Surrogate-model predictions

* Te1 Zn1, P on the Te site adjacent to F on the Te site: surrogate hybrid DFT (HSE06) pair binding energy (n-type limit, E<sub>F</sub> = E<sub>c</sub>, isolated defects minus complex) -0.04 eV
* Mg1 O1, P on the Mg site adjacent to Li on the Mg site: ML-estimated hybrid DFT (HSE06) pair binding energy (n-type limit, E<sub>F</sub> = E<sub>c</sub>, isolated defects minus complex) -0.22 eV
* diamond (C), interstitial vanadium adjacent to a substitutional O dopant: ML-hybrid DFT (HSE06) pair binding energy (O<sub>C</sub><sup>0</sup> + vanadium<sub>i</sub><sup>0</sup> -> (O<sub>C</sub>-vanadium<sub>i</sub>)<sup>0</sup>, isolated defects minus complex) 5.27 eV
* As1 Ga1, Sc on the Ga site adjacent to Al on the Ga site: ML-predicted hybrid DFT (HSE06) pair binding energy (neutral pair from neutral constituents, isolated defects minus complex) -0.01 eV
* monoclinic HfO<sub>2</sub>, Sr on the Hf site adjacent to Al on the Hf site: estimated hybrid DFT (HSE06) pair binding energy (Al<sub>Hf</sub><sup>0</sup> + Sr<sub>Hf</sub><sup>0</sup> -> (Al<sub>Hf</sub>-Sr<sub>Hf</sub>)<sup>0</sup>, isolated defects minus complex) 1.73 eV
* cubic ZnS, interstitial Zn adjacent to F on the S site: estimated hybrid DFT (HSE06) pair binding energy (F<sub>S</sub><sup>1+</sup> + Zn<sub>i</sub><sup>0</sup> -> (F<sub>S</sub>-Zn<sub>i</sub>)<sup>1+</sup>, isolated defects minus complex) 1.73 eV
* α-SnO (P4/nmm), P on O's site next to interstitial H: ML-predicted hybrid DFT (HSE06) pair binding energy (neutral pair from neutral constituents, isolated defects minus complex) 1.22 eV
* Cu2O (Pn-3m), Sr on Cu's site next to Te on O's site: surrogate hybrid DFT (HSE06) pair binding energy (neutral pair from neutral constituents, isolated defects minus complex) 0.31 eV